Estimated by a model fitted to DFT

Compound & Functional & Remark & W_sep [J m⁻²] \\
\hline
Fm-3m PaAs(100) on Fm-3m Ni(100) & ML-estimated r²SCAN+rVV10 & - & 3.61 \\
TaC(100)/NbIr3(100) interface & ML-estimated r²SCAN+rVV10 & - & 3.67 \\
Ag(111)/NiAs(10-10) interface & ML-estimated r²SCAN+rVV10 & - & 1.58 \\
CrSb(0001)/NbSe3(001) interface & ML-estimated r²SCAN+rVV10 & - & 1.29 \\
Pa(101)/B13C2(0001) interface & ML-estimated r²SCAN+rVV10 & - & 4.8 \\
CaTi2O4(001)/TaNi2(112) interface & ML-estimated r²SCAN+rVV10 & - & 2.15 \\
HfSi(110)/WC(10-11) interface & ML-estimated r²SCAN+rVV10 & - & 3.6 \\
Ti4O5(101)/ThNi2(10-10) interface & ML-estimated r²SCAN+rVV10 & - & 3.91 \\
TaSb2(001)/AgAuF4(112) interface & ML-estimated r²SCAN+rVV10 & this method failed a lab check: work of separation & 4.04 \\
Fm-3m Ag(111) on Fm-3m Al(100) & ML-estimated r²SCAN+rVV10 & - & 2.04 \\
Hf2Ge(101)/KSnAs(10-10) interface & ML-estimated r²SCAN+rVV10 & this method failed a lab check: work of separation & 1.29 \\
NbB2(0001)/CoB(001) interface & ML-estimated r²SCAN+rVV10 & - & 6.62 \\
wolframite-type MgWO4(010) covered by Au(001) & ML-estimated r²SCAN+rVV10 & this method failed a lab check: a work of adhesion's change between two substrates & 0.57 \\
rhombohedral BaTiO3(11-20)/GdScO3(001) interface & ML-estimated r²SCAN+rVV10 & - & 2.84 \\
P63/mmc AuSn(10-10) on P-4m2 AlInAs2(112) [zincblende (110)] & ML-estimated r²SCAN+rVV10 & this method failed a lab check: work of separation & 1.27 \\
CrB4(101)/NdAlO3(01-12) interface & ML-estimated r²SCAN+rVV10 & this method failed a lab check: work of separation & 1.78 \\
Fd-3m YIr2(111) on Pmc21 AlGaN2(010) [wurtzite (10-10)] & ML-estimated r²SCAN+rVV10 & this method failed a lab check: work of separation & 2.51 \\
Cmcm TiSi2(001) on Fd-3m C(100) & ML-estimated r²SCAN+rVV10 & this method failed a lab check: work of separation & 4.65 \\
ErMg(100)/ScAl3(110) interface & ML-estimated r²SCAN+rVV10 & - & 2.38 \\
Cmcm FeAl6(111) on Fm-3m Pt(100) & ML-estimated r²SCAN+rVV10 & - & 5.17 \\
Ru(0001)/FeSe2(010) interface & ML-estimated r²SCAN+rVV10 & this method failed a lab check: work of separation & 2.49 \\
Tb(0001)/ZnGeO3(0001) interface & ML-estimated r²SCAN+rVV10 & this method failed a lab check: work of separation & 2.76 \\
rock salt-type LiCl(110) covered by Ce(001) & ML-estimated r²SCAN+rVV10 & this method failed a lab check: a work of adhesion's change between two substrates & 0.6 \\
InAs(110)/RbHoS2(10-14) interface & ML-estimated r²SCAN+rVV10 & - & 0.47 \\